formula  symmetry  case  theory  remark  result
rhombohedral Sc2Si3Zn14  No. 166  -  ML-r2SCAN  -  shear modulus 47.9 GPa
cubic CsMoS2  No. 215  (211) slab, from the bulk band edges  ML-HSE06  -  ionization energy 3.85 eV
monoclinic C4H14Br2N2  No. 14  carbon vacancy defect, growth conditions giving the lowest defect formation energy  ML-r²SCAN with HSE06 band edges  further charges may be stable  formation energy with Fermi level in mid gap 1.50 eV
rhombohedral In3GaO6  No. 148  cobalt in an interstitial position  an ML model of the study of a defect (r²SCAN, against HSE06's band edges)  further charges may be stable  defect's formation energy in mid-gap, under the growth that favours it -0.06 eV
CdSe2  Pbca  (001) surface  ML-r2SCAN  -  ionization energy 5.20 eV
cubic K2TlSbTe3  No. 198  -  ML-HSE06  -  estimated band gap 1.78 eV
monoclinic Ca2Ge2As3P  No. 5  -  ML-DD-RSH-CAM with spin-orbit coupling  -  estimated band gap 1.55 eV
a-ZrO2–crystalline Be3Mo interface  -  -  ML-r2SCAN  a learned potential made the glass; this method failed a lab check  effective work function 3.82 eV
Te18.3Ti15O66.7 glass  -  -  ML-r²SCAN+rVV10  a learned potential made the glass  density 4.87 g/cm³
tetragonal MgNi5Al4  No. 123  -  ML-r2SCAN  -  phonon-limited resistivity at 300 K 7.7 μΩ cm
tetragonal Hf2InO2  No. 139  -  ML-r2SCAN  -  bulk modulus 139 GPa
tetragonal FeBa2Pt  No. 131  (113) slab  ML-r2SCAN  -  work function 2.33 eV
hafnium-indium-tellurium glass (45 at.% Hf, 30 at.% In and 25 at.% Te)  -  -  ML-r2SCAN  a learned potential made the glass  static dielectric constant 20.5
a-Ti0.9Al0.1O1.95/monolayer MoS2 interface  -  -  ML-r²SCAN with hybrid band edges  a learned potential made the glass; this method failed a lab check  electron barrier 0.49 eV
Zr20.6Si8.5Ta3.6O67.3 glass  -  -  ML-r²SCAN+rVV10  a learned potential made the glass  density 4.96 g/cm³
Al (100)/YBO3 (100) interface  -  -  ML-r²SCAN+rVV10  this method failed a lab check  work of separation 1.04 J/m²
glassy tungsten-iridium (71 at.% W and 29 at.% Ir)  -  -  ML-r2SCAN  a learned potential made the glass  formation energy 0.19 eV/atom
monolayer InSe/ZrN (100) interface  -  -  ML-r²SCAN+rVV10 with HSE06 band edges  this method failed a lab check  electron barrier 0.26 eV
FeLu on amorphous ZrO2  -  -  ML-r2SCAN  a learned potential made the glass; this method failed a lab check  effective work function 3.56 eV
Zn0.75Mg0.25Se/Al0.5625Ga0.4375As0.9375P0.0625 on InP(001)  -  -  ML-HSE06 + spin-orbit coupling  this method failed a lab check  electron barrier from the first layer into the second 0.15 eV
amorphous Ta65Co24Hf11 oxide  -  -  ML-r²SCAN+rVV10  a learned potential made the glass  density 7.56 g/cm³
monoclinic Cu2MnSnO4  No. 12  evaluated at temperature T = 300 K  ML-r2SCAN  -  isotopically pure lattice thermal conductivity 16.6 W/(m K)
trigonal CaMg(SO4)2  No. 164  evaluated at temperature T = 300 K  ML-r2SCAN  -  isotopically pure lattice thermal conductivity 2.56 W/(m K)
monoclinic Cu2MgGeTeSe3  No. 8  copper vacancy diffusion, ion charge: 1, path: the easiest  ML-HSE06 on a learned potential's paths  -  migration barrier 0.81 eV